Values estimated by a neural network for real and hypothetical materials (not simulated directly).

Calculations on the (10-10) facet of hexagonal Na3P (sodium phosphide) (P6_3/mmc) (from the bulk band edges) with ML-r2SCAN yield an ionization potential of 2.66 eV.
With ML-BEEF-vdW, on RPBE's structures, we obtain for the rhombohedral CuPbO2(01-12) surface (R-3m) an adsorption energy of H by BEEF-vdW of -0.32 eV.
With ML-HSE06 with spin–orbit coupling, we obtain for the InSb/InP interface, (001) orientation, at the in-plane lattice constant of InP (remark: this method failed a lab check) an electron barrier from the first layer into the second of -0.06 eV.
With ML-r2SCAN, we obtain for tetragonal YCo2ScB (P4/mmm) a shear modulus of 60 GPa.
Calculations on a HfCa/amorphous Al2O3 gate stack with ML-r2SCAN (remark: a learned potential made the glass) yield a unrelaxed work of separation of 2.76 J/m².
With ML-r2SCAN, we obtain for PtSi on top of CdSe(0001) an interface energy of 0.84 J/m².
Calculations on amorphous Hf0.83Ge0.17 alloy with ML-r²SCAN+rVV10 (remark: a learned potential made the glass) yield a Young's modulus of 109 GPa.
Calculations on Dy on Zn's site in Zn2TaN3 (Cmc21) with ML-HSE06 (remark: further charges may be stable; 4f levels left out) yield a transition level above valence band (0/-1) of 3.32 eV.
With ML-r²SCAN+rVV10, we obtain for the (101) surface of KYbNi12Sn2S6 (Pm) a work function of 3.91 eV.
Calculations on the tetragonal Zn2GeSiSb4(100) surface (I-4) with ML-RPBE yield an adsorption energy of CO by RPBE of -0.47 eV.
Calculations on the Li2S(110) (Fm-3m)/Ba2HfS4(001) (I4/mmm) interface with ML-r²SCAN+rVV10 with HSE06 band edges yield a valence offset (film less substrate) of -0.43 eV.
With ML-r2SCAN, we obtain for the (010) surface of FrPO2 (C2/c) (from the bulk band edges) an ionization potential of 4.28 eV.
With ML-HSE06, we obtain for rhombohedral CuSc7O12 (R-3) an electronic permittivity of 4.58.
With ML-r2SCAN, we obtain for the (210) surface of InAu (Pm-3m) a work function of 4.32 eV.
Calculations on monolayer SnSe on a Nb2CS2 electrode with ML-r²SCAN+rVV10 yield a unrelaxed work of separation of 0.43 J/m².
With ML-r2SCAN, we obtain for a Be3Tl/amorphous HfO2 gate stack (remark: a learned potential made the glass) a unrelaxed work of separation of 2.51 J/m².
Calculations on monoclinic K2PdCl4F2 (C2/m) with ML-r²SCAN+rVV10 yield a hole mass of 1.81 m_e.
With ML-r2SCAN, we obtain for tetragonal MgMn2 (I4_1/amd) a bulk modulus of 56 GPa.
With ML-r²SCAN+rVV10, we obtain for Ba6Bi2AsP (Pna21) (at 300 K) an isotopically pure lattice thermal conductivity of 0.50 W/(m K).
With ML-r²SCAN+rVV10 and HSE06, we obtain for HgIn2Te4 (P212121) an electronic permittivity of 9.4.
With ML-r2SCAN, we obtain for half-Heusler CaAuBi a shear modulus of 28.3 GPa.
With ML-r2SCAN, we obtain for MgSc4Al6O16 (Pna21) a static permittivity of 13.5.
Calculations on the PbSn0.5Ti0.5O3/BaTiO3 interface, (001) orientation, at the in-plane lattice constant of PbHfO3 with an ML model of a dielectric-dependent hybrid with spin–orbit coupling (remark: this method failed a lab check) yield a hole barrier from the first layer into the second of 0.43 eV.
With ML-r²SCAN+rVV10, we obtain for monolayer α-In2Se3 (tetrahedral In down) on NiSi2(110) a unrelaxed work of separation of 0.33 J/m².